Surrogate-model predictions for known or invented materials (not simulated directly).

ML-DFT-r2SCAN run on amorphous Co41B31Ga19Ni9 (remark: a learned potential made the glass; the modulus is about 15% above a fully relaxed glass's) finished: E = 167 GPa
ML-DFT-r2SCAN run on YNi in contact with AlGaN2(000-1) finished: interface energy = -0.1 J m-2